| compound | space group | system | functional | remark | result |
|---|---|---|---|---|---|
| NaTa0.5Nb0.5O3/K0.5Na0.5Nb0.5Sb0.5O3 on PbZr0.75Sn0.25O3(001) | - | - | an ML model of a dielectric-dependent hybrid+SOC | this method failed a lab check | valence band offset ΔEv (positive if lower in the second layer) 0.42 eV |
| Th2Ta3SnMo3O18 | P4_2nm | - | ML-r²SCAN+U and HSE06 | - | ε(0) 23.7 |
| Fe3Si/InP (001) | - | - | ML-DFT (r2SCAN) | - | energy per unit interface area 1.58 J/m2 |
| Sr3CaNi4F16 | P-1 | - | ML-DFT (r2SCAN) | - | ε(0) 7.8 |
| Cu2Si4AgF20 | P-1 | - | ML-DFT (r2SCAN) | - | hole mass 24.9 mₑ |
| C12H10N2O3 | P-1 | neutral vacant O site, O-rich regime | ML-DFT (r2SCAN) | - | energy of formation 1.80 eV |
| tetragonal IrO2 (101) on top of monoclinic V2Se9 (110) | - | - | ML-r²SCAN+rVV10 with HSE06 band edges | this method failed a lab check | barrier height ΦBn 0.84 eV |
| ordered Mg0.5Zn0.5F2 | Cmc2_1 | (110) surface, from the bulk band edges | ML-hybrid DFT (HSE06) | - | ionisation energy 9.83 eV |
| AcSrSnSe | F-43m | (100) surface | ML-DFT (r2SCAN) | - | surface energy per unit area 0.40 J/m2 |
| ZnSeO3·H2O | P2_1/c | - | ML-r²SCAN+rVV10 | without LO-TO splitting | top zone-centre optical mode 3543 cm-1 |
| Cr2Nb2Mo3 | C2/m | (010) surface | ML-DFT (r2SCAN) | - | surface energy per unit area 2.67 J/m2 |
| MgCuPb | Imma | (101) surface | ML-DFT (r2SCAN) | - | workfunction 3.85 eV |
| Sr3ZrZnS6 | C2/c | - | ML-DFT (r2SCAN) | - | heat of formation -1.99 eV/atom |
| a-Pb8Si45Se47 (at.%) | - | - | ML-DFT (r2SCAN) | a learned potential made the glass | εs 10.1 |
| Sb (0001)/LaInO3 (100) stack | - | - | ML-r²SCAN+rVV10 with HSE06 band edges | - | barrier height ΦBn 1.46 eV |
| La12InGe3As2S6 | F-43m | - | ML-r²SCAN+rVV10 | - | bare plasma frequency ωpl 2.15 eV |